Properties predicted by machine learning for known or invented materials (not simulated directly):

According to ML-r2SCAN+rVV10, a ZnBeSeO(11-20) slab [R3m] has an ionization potential (IP) of 5.8 eV.
According to ML-r2SCAN+rVV10, a KPrHgSe3(311) slab [P2_1] (remark: 4f levels left out) has an ionization potential (IP) of 5.0 eV.
According to ML-DFT-r2SCAN, an AgTlS(201) slab [C2/m] has an ionization potential (IP) of 4.3 eV.
According to ML-r2SCAN+rVV10, a K2Se2O7(100) slab [C2/c] has an ionization potential (IP) of 7.2 eV.
According to ML-r2SCAN+rVV10, a (01-12)-oriented surface of aluminium hydroxide (Al(OH)3) [R-3] has an ionization potential (IP) of 6.4 eV.
At the ML-r2SCAN+rVV10 level, a CaBiPO4·Li2O(010) slab [Cc] shows an ionization potential (IP) of 4.9 eV.
At the ML-DFT-r2SCAN level, the (211) surface of RuAsP [P2/m] shows an ionization potential (IP) of 5.1 eV.
According to ML-DFT-r2SCAN, a CsHf2N3(10-12) slab [P6_3/mmc] has an ionization potential (IP) of 2.7 eV.
According to ML-r2SCAN+U, the (111) surface of IrMnLu2O6 [P21/c] has an ionization potential (IP) of 5.1 eV.
According to ML-r2SCAN+rVV10, a TlSb3Te2I6(001) slab [P-1] has an ionization potential (IP) of 5.8 eV.
According to ML-r2SCAN+rVV10, the (001) surface of NaSbI4 [P2/c] has an ionization potential (IP) of 6.5 eV.
According to ML-r2SCAN+rVV10, an ordered K2Se0.5S0.5(101) slab [P4/mmm] has an ionization potential (IP) of 3.3 eV.
According to ML-DFT-r2SCAN, the (001) surface of CsSrGaTe3 [C2/c] has an ionization potential (IP) of 4.4 eV.
At the ML-DFT-r2SCAN level, a BaZrSi3N6(11-1) slab [Cm] shows an ionization potential (IP) of 4.0 eV.
According to ML-DFT-r2SCAN, a Ba2PbCrO6(010) slab [Ccc2] has an ionization potential (IP) of 4.4 eV.
At the ML-DFT-r2SCAN level, a Sn15H34C15(201) slab [P2_13] shows an ionization potential (IP) of 4.8 eV.
At the ML-DFT-r2SCAN level, a Ca2Y7MgF27(100) slab [Cc] shows an ionization potential (IP) of 8.9 eV.
At the ML-DFT-r2SCAN level, a U3O8(OH)2(001) slab [P-1] shows an ionization potential (IP) of 7.4 eV.
At the ML-DFT-r2SCAN level, a CdGa2SiAs4(001) slab [I-42m] shows an ionization potential (IP) of 5.1 eV.
According to ML-DFT-r2SCAN, a BiScTiO5(101) slab [P2_1/c] has an ionization potential (IP) of 6.2 eV.
At the ML-DFT-r2SCAN level, a VSb3O7(110) slab [P-1] shows an ionization potential (IP) of 6.0 eV.
At the ML-r2SCAN+rVV10 level, a K4ZnAs4S(011) slab [I222] shows an ionization potential (IP) of 3.0 eV.
According to ML-DFT-r2SCAN, the (001) surface of Be2SiCN4 [P-1] has an ionization potential (IP) of 6.1 eV.
At the ML-r2SCAN+rVV10 level, the (01-1) surface of LiCdP3O9 [P-1] shows an ionization potential (IP) of 7.9 eV.